At the ML-r2SCAN+rVV10 level, La9V2Bi3B3C3 (R-3m) shows a cohesive energy with spin-orbit coupling of 5.4 eV/atom.
At the ML-r2SCAN level, HfYAuZn (F-43m) shows a cohesive energy with spin-orbit coupling of 4.2 eV/atom.
According to ML-r2SCAN, LiBa3Os2O9 (P63/mmc) has a cohesive energy with spin-orbit coupling of 5.4 eV/atom.
At the ML-r2SCAN level, La2Au4GeBi (P-3m1) shows a cohesive energy with spin-orbit coupling of 4.2 eV/atom.
At the ML-r2SCAN+rVV10 level, Y5CuBi3 (P-62m) shows a cohesive energy with spin-orbit coupling of 4.3 eV/atom.
According to ML-r2SCAN+rVV10, PdSnS3 (C2/m) has a cohesive energy with spin-orbit coupling of 3.8 eV/atom.
At the ML-r2SCAN level, YHf2ScInNi2Pt (Cmcm) shows a cohesive energy with spin-orbit coupling of 5.2 eV/atom.
According to ML-r2SCAN, Hf2FeGe2 (Cc) has a cohesive energy with spin-orbit coupling of 5.4 eV/atom.